# Neural-network predictions for real and hypothetical materials (not calculations)

| formula | space group | method | remark | result |
|---|---|---|---|---|
| Pd2AgCd | Amm2, orthorhombic | ML-r²SCAN | - | phonon-limited resistivity at 300 K 3.32 μΩ cm |
| Ge/Ge grown on Ge(110) | - | ML-HSE06 + SOC | this method failed a lab check | hole barrier from the first layer into the second 0.00 eV |
| chalcopyrite CdSnSb2 | - | ML-r²SCAN | - | estimated band gap 0.00 eV |
| Ba3Hf/ZrO2 interface | - | ML-r²SCAN | a learned potential made the glass; this method failed a lab check | effective work function 3.55 eV |
| Ge5Mo2O12 | P1, triclinic | ML-r²SCAN+U and HSE06 | - | static dielectric constant 9.0 |
| NiHgCdTe3(100) surface | P4mm, tetragonal | ML-r²SCAN+rVV10 | - | work function 4.83 eV |
| a-S-Ge-As (33 at.% Ge and 21 at.% As, balance S) | - | ML-r²SCAN+D3 | a learned potential made the glass | formation energy -0.13 eV/atom |
| Sc5Si3–Si (110) interface, with segregated Au | - | ML-r²SCAN | - | interface energy 0.38 J/m² |
| Rb3KO2 | Ibam | ML-r²SCAN | without LO-TO splitting | highest zone-center phonon frequency 312 cm-1 |
| LaAl0.5Sc0.5O3/NaTa0.25Sb0.75O3 on SrZr0.5Sn0.5O3(001) | - | an ML model of a dielectric-dependent hybrid + SOC | this method failed a lab check | hole barrier from the first layer into the second 0.30 eV |
| NiPtV4O12 | C2, monoclinic | ML-r²SCAN+U | without LO-TO splitting | highest zone-center phonon frequency 976 cm-1 |
| Al0.3125Ga0.6875As0.5625P0.4375/GaAs on Ge(001) | - | ML-HSE06 + SOC | this method failed a lab check | hole barrier from the first layer into the second -0.30 eV |
| amorphous As80Al20 oxide | - | ML-HSE06 | a learned potential made the glass | estimated gap with tail states 4.56 eV |
| CsRbSc2O4 | P4mm, tetragonal | ML-r²SCAN+rVV10 | - | hole mass 2.69 m_e |
| K2MgV2O7(101) surface | P-421m, tetragonal | ML-r²SCAN+rVV10 | - | surface energy 0.60 J/m2 |
| amorphous lanthanum tellurium aluminum oxide (Te/(La+Te+Al) = 0.34, Al/(La+Te+Al) = 0.05) | - | ML-r²SCAN+rVV10 | a learned potential made the glass | density 5.81 g/cm³ |
| Al2O3/GaP interface | - | ML-r²SCAN with hybrid band edges | a learned potential made the glass; this method failed a lab check | electron barrier 1.77 eV |
| AgAlTe2 (101) (I-42d) covered by NdN (100) (Fm-3m) | - | ML-r²SCAN+rVV10 with HSE06 band edges | 4f levels left out | valence offset (film less substrate) 0.36 eV |
| Ba2YAuO6 | Fm-3m, cubic | ML-r²SCAN | - | shear modulus 79 GPa |
| Li3TaO4 (001) (C2/c) covered by Cu3NbS4 (100) (P-43m) | - | ML-r²SCAN+rVV10 with HSE06 band edges | - | valence offset (film less substrate) 2.12 eV |
| Sn (101)–monolayer Sb2Te3 interface | - | ML-r²SCAN+rVV10 with HSE06 band edges | this method failed a lab check | electron barrier -0.15 eV |
| InAsSb (12.5% Sb)/In0.125Al0.875As0.125Sb0.875 grown on GaSb(001) | - | ML-HSE06 + SOC | this method failed a lab check | electron barrier from the first layer into the second 1.39 eV |
| Fm-3m Li2S(111) on I4/mmm Sr2TiO4(001), fit 2 | - | ML-r²SCAN+rVV10 with HSE06 band edges | - | valence offset (film less substrate) 0.38 eV |
| SrZnO2 (001) (Pnma) covered by HfSe2 (0001) (P-3m1), coincidence cell 2 | - | ML-r²SCAN+rVV10 with HSE06 band edges | - | valence offset (film less substrate) 0.70 eV |